Estimated by a model fitted to DFT

- L21 Co2FeAl(111)/α-Ti2Se(010) stack: surrogate r2SCAN+rVV10 work of separation 4.1 J/m²
- trigonal silver subfluoride (01-11)/hexagonal rhenium(0001) stack: surrogate r2SCAN+rVV10 work of separation 2.4 J/m²
- F-43m Li2AgSb(110) on P-4m2 CdZnTe2(100) [zincblende (110)]: surrogate r2SCAN+rVV10 work of separation 1 J/m²
- D88 pentatitanium trisilicide (0001)/monoclinic vanadium pentoxide (001) stack: surrogate r2SCAN+rVV10 (remark: this method failed a lab check: work of separation) work of separation 4.4 J/m²
- cubic calcium(110)/hexagonal zirconium diboride (10-11) stack: surrogate r2SCAN+rVV10 work of separation 2 J/m²
- cubic Sc3InN(110)/trigonal germanium dioxide (10-10) stack: surrogate r2SCAN+rVV10 (remark: this method failed a lab check: work of separation) work of separation 4 J/m²
- γ′-Cu3Al(001)/body-centered tetragonal indium(101) stack: surrogate r2SCAN+rVV10 work of separation 1.8 J/m²
- orthorhombic LaRh(010)/cubic calcium fluoride (110) stack: surrogate r2SCAN+rVV10 (remark: this method failed a lab check: work of separation) work of separation 1 J/m²
- Co(0001) on Al2SiO5(001) (andalusite structure): surrogate r2SCAN+rVV10 (remark: this method failed a lab check: a work of adhesion's change between two substrates) work of separation 1 J/m²
- tetragonal Ta2Ni(110)/bcc chromium(110) stack: surrogate r2SCAN+rVV10 work of separation 4.3 J/m²
- P4/mmm TiAl(110) on P63mc CdBr2(0001): surrogate r2SCAN+rVV10 (remark: this method failed a lab check: work of separation) work of separation 0.3 J/m²
- P63/mmc Os(10-11) on I41md TaAs(101): surrogate r2SCAN+rVV10 work of separation 4.6 J/m²